tetragonal AgCsO (I4/mmm), Sr_Ag by ML-r2SCAN+rVV10 with HSE06 band edges (remark: further charges may be stable) => transition level ε(0/1+) measured from the VBM 2.35 eV
PuLaNa2Se4 (P2/m), antisite plutonium on the sodium sublattice by ML-r2SCAN+rVV10 with HSE06 band edges (remark: further charges may be stable) => transition level ε(0/1+) measured from the VBM 1.94 eV
tetragonal AlBaFO4Sr2 (I4/mcm), V_F by ML-DFT-HSE06 (remark: further charges may be stable) => transition level ε(0/1+) measured from the VBM 3.31 eV
orthorhombic Ga5P3Se3 (Pmm2), vanadium incorporated on the gallium sublattice by ML-DFT-HSE06 (remark: further charges may be stable) => transition level ε(0/1+) measured from the VBM 0.01 eV
orthorhombic O3Sr2Zn (Pnma), Sm_Sr by ML-DD-RSH-CAM (remark: further charges may be stable; 4f levels left out) => transition level ε(0/1+) measured from the VBM 5.77 eV
cubic ZnO (zinc oxide) (F-43m), N_O by ML-r2SCAN with HSE06 band edges (remark: further charges may be stable) => transition level ε(0/1+) measured from the VBM 0.64 eV
Mg2HgZnSe4 (I-42m), Se vacancy by ML-DD-RSH-CAM (remark: further charges may be stable) => transition level ε(0/1+) measured from the VBM 1.65 eV
Al2CS (P-4m2), Si on Al's site by ML-r2SCAN with HSE06 band edges (remark: further charges may be stable) => transition level ε(0/1+) measured from the VBM 1.11 eV
Ca3ZrSi2O9 (P21/c), O vacancy by ML-r2SCAN with HSE06 band edges (remark: further charges may be stable) => transition level ε(0/1+) measured from the VBM 4.75 eV
monoclinic AsCsGaSb3Te3 (C2), Sb_i by ML-r2SCAN with HSE06 band edges (remark: further charges may be stable) => transition level ε(0/1+) measured from the VBM 0.79 eV
SrBePF (P4/nmm), F vacancy by ML-DD-RSH-CAM (remark: further charges may be stable) => transition level ε(0/1+) measured from the VBM 2.26 eV
tetragonal Cs3H5Zn (I4/mcm), Al_Zn by ML-r2SCAN with HSE06 band edges (remark: further charges may be stable) => transition level ε(0/1+) measured from the VBM 3.09 eV
rhombohedral As2CaGa2 (R-3m), Te_As by ML-DFT-HSE06 (remark: further charges may be stable) => transition level ε(0/1+) measured from the VBM 0.38 eV
orthorhombic CaGeMg (Pnma), Ca_i by ML-r2SCAN with HSE06 band edges (remark: further charges may be stable) => transition level ε(0/1+) measured from the VBM 0.27 eV
orthorhombic CdSe2Zn (Pmn2_1), In_Cd by ML-DD-RSH-CAM (remark: further charges may be stable) => transition level ε(0/1+) measured from the VBM 2.39 eV
monoclinic C12H18Al2I6S2 (C2/c), V_H by ML-DD-RSH-CAM (remark: further charges may be stable) => transition level ε(0/1+) measured from the VBM 0.74 eV
Hf3MoN6 (Ibca), Sb on N's site by ML-DD-RSH-CAM (remark: further charges may be stable) => transition level ε(0/1+) measured from the VBM 1.57 eV
rhombohedral LiNbO2 (lithium niobite) (R3m), F_O by ML-DFT-HSE06 (remark: further charges may be stable) => transition level ε(0/1+) measured from the VBM 1.32 eV
triclinic FeGa3O6 (P-1), Cl_O by ML-DFT-HSE06 (remark: further charges may be stable) => transition level ε(0/1+) measured from the VBM 3.47 eV
cubic Cd3HgTe4 (P-43m), Ag_Hg by ML-r2SCAN+rVV10 with HSE06 band edges (remark: further charges may be stable) => transition level ε(0/1+) measured from the VBM 0.01 eV
monoclinic Ca2SiO4 (dicalcium silicate) (P2_1/c), La_Ca by ML-DFT-HSE06 (remark: further charges may be stable) => transition level ε(0/1+) measured from the VBM 6.04 eV
rhombohedral Cl8O16Pb3TiY8 (R3), Te_Cl by ML-r2SCAN with HSE06 band edges (remark: further charges may be stable) => transition level ε(0/1+) measured from the VBM 1.82 eV
monoclinic CdMg2Se3 (Cc), Se_Cd by ML-r2SCAN+rVV10 with HSE06 band edges (remark: further charges may be stable) => transition level ε(0/1+) measured from the VBM 0.83 eV